Machine-learning estimates, not calculations

{"compound": "beta-Ga2O3", "space_group": "C2/m", "system": "Ag on Ga's site next to Fe on Ga's site", "method": "ML-predicted HSE06", "remark": "shallow levels aren't counted", "(+/2+) charge transition level above the VBM [eV]": 0.29}
{"compound": "tetragonal tin monoxide", "space_group": "P4/nmm, No. 129", "system": "Ti_i diffusion, 3+ charge state", "method": "estimated r²SCAN", "migration barrier [eV]": 1.04}
{"compound": "bixbyite indium oxide", "space_group": "Ia-3, No. 206", "system": "Fe_In-V_O", "method": "ML-predicted HSE06", "remark": "shallow levels aren't counted", "(+/2+) charge transition level above the VBM [eV]": 1.33}
{"compound": "ordered Hf0.5Zr0.5O2", "space_group": "Pc, No. 7", "system": "B_Zr-V_O, chemically ordered alloy", "method": "ML-HSE06", "remark": "shallow levels aren't counted", "(5−/4−) charge transition level above the VBM [eV]": 5.51}
{"compound": "polar orthorhombic hafnium oxide", "space_group": "Pca2_1, No. 29", "system": "As_O-Li_i", "method": "ML-HSE06", "association energy for Fermi level at the conduction band minimum (energy released on pairing) [eV]": 0.47}
{"compound": "zinc-blende indium phosphide", "space_group": "F-43m, No. 216", "system": "Te_P-N_i", "method": "ML-estimated HSE06", "association energy for Te_P^+ + N_i^+ ⇌ (Te_P-N_i)^2+ (energy released on pairing) [eV]": -0.45}
{"compound": "alpha-calcium fluoride", "system": "C_F-C_i", "method": "ML-estimated HSE06", "association energy for C_F^2- + C_i^- ⇌ (C_F-C_i)^3- (energy released on pairing) [eV]": -0.19}
{"compound": "IGZO (InGaZnO4)", "space_group": "P2/m, No. 10", "system": "Cr_i-Fe_i, chemically ordered alloy", "method": "ML-estimated HSE06", "remark": "shallow levels aren't counted", "(0/+) charge transition level above the VBM [eV]": 2.93}
{"compound": "tetragonal strontium titanate", "space_group": "I4/mcm, No. 140", "system": "Al_i diffusion, 3+ charge state", "method": "ML-estimated r²SCAN", "migration barrier [eV]": 0.95}
{"compound": "periclase (magnesium oxide)", "system": "Al_Mg-Mn_i", "method": "surrogate HSE06", "remark": "shallow levels aren't counted", "(0/+) charge transition level above the VBM [eV]": 5.63}
{"compound": "2H-molybdenum disulfide", "space_group": "P6_3/mmc, No. 194", "system": "Sc_Mo-W_Mo", "method": "surrogate HSE06", "association energy for neutral pair from neutral constituents (energy released on pairing) [eV]": -0.07}
{"compound": "bixbyite yttrium oxide", "system": "Mg_Y-N_O", "method": "ML-predicted HSE06", "remark": "shallow levels aren't counted", "(2+/3+) charge transition level below the CBM [eV]": 4.02}
{"compound": "rutile TiO2", "space_group": "P42/mnm", "system": "La on Ti's site next to interstitial C", "method": "surrogate HSE06", "association energy for neutral pair from neutral constituents (energy released on pairing) [eV]": 2.51}
{"compound": "zinc-blende gallium arsenide", "system": "K_Ga-Sn_Ga", "method": "ML-predicted HSE06", "remark": "shallow levels aren't counted", "(−/0) charge transition level below the CBM [eV]": 1.01}
{"compound": "orthorhombic yttrium fluoride", "space_group": "Pnma, No. 62", "system": "As_i diffusion, 1- charge state", "method": "ML-r²SCAN", "migration barrier [eV]": 0.67}
{"compound": "wurtzite zinc oxide", "space_group": "P6_3mc, No. 186", "system": "C_i diffusion, 2- charge state", "method": "ML-HSE06", "migration barrier [eV]": 1.63}
{"compound": "diamond-cubic germanium", "space_group": "Fd-3m, No. 227", "system": "Ta_i diffusion, 1+ charge state", "method": "ML-predicted r²SCAN", "migration barrier [eV]": 1.56}
{"compound": "wurtzite aluminum nitride", "system": "Re_Al-Sc_Al", "method": "ML-predicted HSE06", "association energy for Re_Al^3+ + Sc_Al^0 ⇌ (Re_Al-Sc_Al)^3+ (energy released on pairing) [eV]": -0.07}
{"compound": "monoclinic zirconia", "system": "Ga_Zr-W_Zr", "method": "surrogate HSE06", "association energy for Ga_Zr^- + W_Zr^2+ ⇌ (Ga_Zr-W_Zr)^+ (energy released on pairing) [eV]": 0.74}
{"compound": "rutile tin dioxide", "space_group": "P4_2/mnm, No. 136", "system": "Cl_O-Sn_O", "method": "estimated HSE06", "association energy for Fermi level at the valence band maximum (energy released on pairing) [eV]": -1.47}
{"compound": "wurtzite beryllium oxide", "space_group": "P6_3mc, No. 186", "system": "Hf_i diffusion, 4+ charge state", "method": "ML-estimated HSE06", "migration barrier [eV]": 2.85}
{"compound": "h-boron nitride", "space_group": "P6_3/mmc, No. 194", "system": "P_B-O_i", "method": "estimated HSE06", "association energy for P_B^0 + O_i^2- ⇌ (P_B-O_i)^2- (energy released on pairing) [eV]": 1.9}
{"compound": "zinc-blende gallium phosphide", "system": "As_P-Na_i", "method": "ML-HSE06", "association energy for As_P^0 + Na_i^+ ⇌ (As_P-Na_i)^+ (energy released on pairing) [eV]": 0.04}
{"compound": "diamond cubic silicon", "system": "Te_Si-Cu_i", "method": "ML-HSE06", "association energy for Te_Si^0 + Cu_i^0 ⇌ (Te_Si-Cu_i)^0 (energy released on pairing) [eV]": 0.61}